Machine-learning estimates, not calculations

With ML-predicted r2SCAN+rVV10, we obtain for bcc Li(100) on cubic Ir(110) an ideal work of separation of 3.74 J m⁻².
Calculations on fcc Rh(111) on L12 NbIr3(111) with ML-predicted r2SCAN+rVV10 yield an ideal work of separation of 5.75 J m⁻².
Calculations on TiAl-terminated antiperovskite-type Ti3AlN(111) covered by Ca(001) with ML-predicted r2SCAN+rVV10 (remark: this method has passed no lab check, and failed one on pairs that react) yield an ideal work of separation of 1.87 J m⁻².
With ML-predicted r2SCAN+rVV10, we obtain for tetragonal ZnGa2Se4(100) on tetragonal WO3(001) an ideal work of separation of 0.15 J m⁻².
Calculations on AlB2-type YbSi2(10-11) on cubic LaPt2(110) with ML-predicted r2SCAN+rVV10 yield an ideal work of separation of 2.57 J m⁻².
Calculations on I4/mmm TiAl3(112) on P63mc ZnO(11-20) with ML-predicted r2SCAN+rVV10 (remark: this method failed a lab check: work of separation) yield an ideal work of separation of 2.42 J m⁻².
With ML-predicted r2SCAN+rVV10, we obtain for tetragonal SmSF(001) on hexagonal WS2(0001) an ideal work of separation of 0.25 J m⁻².
Calculations on fcc Ag(100) on orthorhombic NiSi(111) with ML-predicted r2SCAN+rVV10 yield an ideal work of separation of 2.35 J m⁻².
With ML-predicted r2SCAN+rVV10, we obtain for perovskite Ti3AlC(110) on monoclinic Nb2Se3(10-1) an ideal work of separation of 2.85 J m⁻².
Calculations on Fm-3m SrF2(111) on I4/mmm Ba2ZnN2(101) with ML-predicted r2SCAN+rVV10 yield an ideal work of separation of 0.29 J m⁻².
Calculations on orthorhombic ScSi(111) on chalcopyrite CaGeN2(110) with ML-predicted r2SCAN+rVV10 (remark: this method failed a lab check: work of separation) yield an ideal work of separation of 1.7 J m⁻².
Calculations on Pm-3n Mo3Si(111) on P4/mmm CuAu(001) with ML-predicted r2SCAN+rVV10 yield an ideal work of separation of 3.94 J m⁻².
Calculations on I41/amd Sn(110) on Im-3m Nb(110) with ML-predicted r2SCAN+rVV10 yield an ideal work of separation of 2.8 J m⁻².
With ML-predicted r2SCAN+rVV10, we obtain for tetragonal CuAl2(211) on cubic Ir(111) an ideal work of separation of 4.69 J m⁻².
With ML-predicted r2SCAN+rVV10, we obtain for P6/mmm HfB2(10-11) on Pm-3m SmRh(111) an ideal work of separation of 3.55 J m⁻².
Calculations on hexagonal LaGa2(0001) on α-Po(100) with ML-predicted r2SCAN+rVV10 yield an ideal work of separation of 2.01 J m⁻².